Machine-learning estimates, not calculations

According to ML-r2SCAN+rVV10, β-Ta$_2$N(0001) grown on rhombohedral MgB$_9$N(0001) (remark: this method failed a lab check: work of separation) has a work of separation W$_{sep}$ of 4.3 J/m².

According to ML-r2SCAN+rVV10, tetragonal niobium tetratelluride (111) grown on cubic Laves phase YRh$_2$(111) has a work of separation W$_{sep}$ of 2.6 J/m².

According to ML-r2SCAN+rVV10, cubic Pd$_3$Sn(100) grown on cubic lanthanum antimonide (100) has a work of separation W$_{sep}$ of 2.4 J/m².

At the ML-r2SCAN+rVV10 level, L12 ScRh$_3$(100) grown on cubic xenon(100) (remark: this method failed a lab check: work of separation) shows a work of separation W$_{sep}$ of 0.3 J/m².